NbTa<sub>7</sub>YBa<sub>9</sub>N<sub>15</sub> [R-3m] / ML-DFT (r2SCAN) / formation energy from the elements: -1.16 eV atom⁻¹
SiLaAlO<sub>x</sub>N<sub>y</sub> glass (Si:La:Al = 76:18:6, O:N = 52:48) / ML-r²SCAN+rVV10 (remark: a learned potential made the glass) / energy of formation: -2.17 eV atom⁻¹
CrTiCa<sub>2</sub>C<sub>2</sub>N<sub>2</sub> [P6<sub>3</sub>/mmc] / ML-DFT (r2SCAN) / B<sub>0</sub>: 166 GPa
rhombohedral SrCN<sub>2</sub>(01-12) on top of orthorhombic BaTiO<sub>3</sub>(010) / ML-r²SCAN+rVV10 (remark: this method failed a lab check) / ideal work of separation: 1.14 J/m²